Output of a DFT surrogate for materials that may not exist:

Calculations on La₂CoHfO₆ [P2₁/c] with ML-r2SCAN+U yield an effective mass (holes) of 6.6 m0.
Calculations on Dy₂BaPtO₆ [P2₁/c] with ML-r2SCAN+U yield a formation energy of -2.83 eV/atom.
Calculations on C₅H₄ [P2₁/m] with ML-DFT-r2SCAN yield a high-frequency dielectric constant of 3.22.
With ML-G0W0 with spin-orbit coupling, we obtain for Ti₉CeO₂₀ [C2/m] an estimated bandgap energy of 3.45 eV.
Calculations on amorphous Cr92Ta8 oxide with ML-r2SCAN+rVV10 (remark: a learned potential made the glass) yield a per-atom formation energy of -2.11 eV/atom.
With ML-DFT-r2SCAN, we obtain for Y3Rh4Sn4 [Immm] an ωp of 3.22 eV.
With ML-r2SCAN+rVV10 with HSE06 band edges, we obtain for monolayer SnS on Zn(0001) (remark: this method failed a lab check) an n-type SBH of 0.89 eV.
With ML-DFT-r2SCAN, we obtain for Mg₃Ir [P6₃cm] an electron-phonon resistivity at 300 K of 14.0 μΩ-cm.
With ML-DFT-r2SCAN, we obtain for a (101̄1) slab of CaGaO₂ [R3̄m] a γ_surf of 0.50 J/m².
With ML-DFT-r2SCAN, we obtain for Zr2AlCu [P21/m] a G of 45.7 GPa.
With ML-r2SCAN+rVV10, we obtain for amorphous S91Ti9 oxide (remark: a learned potential made the glass) a Young's modulus (Y) of 44.6 GPa.
Calculations on a-Al₃₈Hf₁₅Se₄₇ with ML-DFT-r2SCAN (remark: a learned potential made the glass) yield an ε(0) of 12.0.
With ML-r2SCAN with HSE06 band edges, we obtain for the Ge (110)/Pt₃Zn interface (remark: this method failed a lab check) an n-type SBH of 0.64 eV.
Calculations on Hf₃Ge₂ (100) on MgSe (100) with ML-r2SCAN+rVV10 (remark: this method failed a lab check) yield a separation work of 1.38 J/m².
Calculations on a dilute V solute in scandium [P6₃/mmc] with ML-DFT-r2SCAN yield a solution energy E_sol (elemental solute reference) of 0.68 eV.
With ML-r2SCAN with HSE06's shift, we obtain for amorphous Zr66Co34 oxide (remark: a learned potential made the glass; this method failed a lab check) an estimated optical band gap (Tauc) of 4.25 eV.
Calculations on amorphous 54.8MgO-37.6SiO₂-7.5La₂O₃ (mol%) with ML-DFT-r2SCAN (remark: a learned potential made the glass) yield an estimated Eg including tail states of 4.24 eV.
With ML-DFT-HSE06, we obtain for Sr2NiNbO6 [C2/m] an estimated bandgap energy of 1.11 eV.
With ML-r2SCAN+rVV10 with HSE06 band edges, we obtain for the Ba₂ZnSb₂ (010)/CuPN₂ (101) heterojunction a valence band offset (film relative to the substrate) of 1.37 eV.
With ML-DFT-r2SCAN, we obtain for the Si (100)/LaS interface, with O segregation an interface energy of -0.17 J/m².
With ML-DFT-HSE06, we obtain for Cu₄Hf₃O₈ [R3̄m] a high-frequency dielectric constant of 4.41.
With ML-DFT-r2SCAN, we obtain for Y₄CON₂ [I4/mmm] an estimated bandgap energy of 0.00 eV.
Calculations on PtHfFeC₂ [P4/nbm] with ML-DFT-r2SCAN yield an estimated bandgap energy of 0.00 eV.
Calculations on CeHf₃O₈ [P1] with ML-r2SCAN, quasi-harmonic to first order yield an average linear CTE at 300 K (r2SCAN) of 7.6 ppm/K.